Surrogate-model predictions

{"compound": "Sb(0001) (R-3m) grown on NiSb2(010) (Pnnm)", "method": "ML-estimated r²SCAN+rVV10", "work of separation per unit area [J/m^2]": 0.53}
{"compound": "Sn(110) (I41/amd) grown on V2O5(001) (P21/m)", "method": "ML-estimated r²SCAN+rVV10", "remark": "this method failed a lab check: work of separation", "work of separation per unit area [J/m^2]": 0.99}
{"compound": "Li2CeP2(0001) (P-3m1) grown on Mg2PN3(100) (Cmc21)", "method": "ML-estimated r²SCAN+rVV10", "work of separation per unit area [J/m^2]": 1.25}
{"compound": "GaGeTe(0001) (R-3m) grown on YSF(0001) (P63/mmc)", "method": "ML-estimated r²SCAN+rVV10", "work of separation per unit area [J/m^2]": 0.33}
{"compound": "ScF3(100) (Pm-3m) grown on PbBrF(001) (P4/nmm)", "method": "ML-estimated r²SCAN+rVV10", "work of separation per unit area [J/m^2]": 0.4}
{"compound": "NdCd(100) (Pm-3m) grown on SrO(100) (Fm-3m)", "method": "ML-estimated r²SCAN+rVV10", "remark": "this method failed a lab check: work of separation", "work of separation per unit area [J/m^2]": 1.75}
{"compound": "CuAu3(111) (Pm-3m) grown on ThSe(100) (Fm-3m)", "method": "ML-estimated r²SCAN+rVV10", "work of separation per unit area [J/m^2]": 2.08}
{"compound": "P6/mmm TiB2(10-12) on C2/m Nb6C5(021)", "method": "ML-estimated r²SCAN+rVV10", "work of separation per unit area [J/m^2]": 3.73}